Output of a DFT surrogate for real and hypothetical materials.

compound, symmetry, method, result
Al6Sc5, No. 167, ML-r2SCAN, mean linear thermal expansion at 300 K 12 ppm/K
K2O22U7, No. 55, ML-r2SCAN, mean linear thermal expansion at 300 K 8 ppm/K
Be10Si5Sn3Ge2N20, I-4, "ML-r2SCAN, quasi-harmonic to first order", mean linear thermal expansion at 300 K by r2SCAN 4 10⁻⁶/K
Al15Fe4Ru6Sn14, No. 229, "ML-r2SCAN+rVV10, quasi-harmonic to first order", mean linear thermal expansion at 300 K by r2SCAN 11 10⁻⁶/K
Cu4Mg5O8S4Si2Zn, No. 31, ML-r2SCAN, mean linear thermal expansion at 300 K 9 ppm/K
Ge2MgO5, No. 63, "ML-r2SCAN, quasi-harmonic to first order", mean linear thermal expansion at 300 K by r2SCAN 7 10⁻⁶/K
Sc5Co6Al, Cmmm, "ML-r2SCAN, quasi-harmonic to first order", mean linear thermal expansion at 300 K by r2SCAN 11 10⁻⁶/K
C3Nb3Y, No. 156, ML-r2SCAN, mean linear thermal expansion at 300 K 5 ppm/K
Na2LiCuO2, P42/mnm, "ML-r2SCAN, quasi-harmonic to first order", mean linear thermal expansion at 300 K by r2SCAN 21 10⁻⁶/K
GaPt2, No. 139, ML-r2SCAN, mean linear thermal expansion at 300 K 11 ppm/K
GaO3Sc, No. 155, ML-r2SCAN, mean linear thermal expansion at 300 K 7 ppm/K
Lu2O4Sr, No. 88, ML-r2SCAN, mean linear thermal expansion at 300 K 8 ppm/K